Estimates, from a fitted model

# ML-estimated elastic constant C44 [GPa]; ML-estimated average atomic volume [Å³]; ML-estimated total thermal conductivity [W/mK]; ML-estimated Young's modulus [gigapascals]; ML-estimated temperature of fusion [K]
Ge0.6808Si0.0592V0.21O2: 32 13.06 3.59 92 1237
Rb2Tl2TePtBr10: 7.4 33.6 0.285 16.9 626
KLiCl0.1S0.9O4: 19 14.17 1.45 42.4 986
K2AgTlBiCl7: 7.6 29.1 0.290 21.2 671
CeCs5Co2N12O24: 11 14.62 1.24 33.3 668
RhW: 170 14.52 70 409 2549
Mn0.98Mg0.0099Co0.0001Zn0.01TeO3: 29 14.74 1.63 67 1198
CrMg12 (I4/mmm): 23 22.3 32.2 57 854
Al3Cu5F19: 47 11.39 3.17 89 1041
K3LiCr2O8: 13 15.73 1.76 35.2 989
Ti1.82Al0.18: 62 17.35 8.1 130 1634
W0.2Mo0.8S2: 18 17.68 71 99 1522
B6TeO12: 30 11.10 5.1 74 836
MnCu4: 76 12.48 71 130 1227
Ti0.4Ta0.6: 31 17.85 14.5 94 2080
Er0.4Y0.6: 26 31.9 9.8 63 1631